Estimates, from a fitted model

Columns: ML-estimated Young's modulus [GPa]; ML-estimated coefficient of thermal expansion [10⁻⁶/K]; ML-estimated thermal conductivity k [W/(m K)]; ML-estimated bulk modulus [GPa]
NbTi4NO4, 300 9.6 10 214
Immm Ni2MoB4, 380 8.1 41 265
Ba2C, 22 14.6 1.5 19.8
B4MoRh2, 360 7.4 41 276
Nb-Ga compound NbGa2 (P6222), 210 11.4 15 136
Cmmm Ti5Cl6, 54 21.9 2.4 33.5
Ti0.9W0.1C, 480 7.8 30 255
Ti0.36Ta0.43V0.21N0.05C0.95, 500 7.5 18 286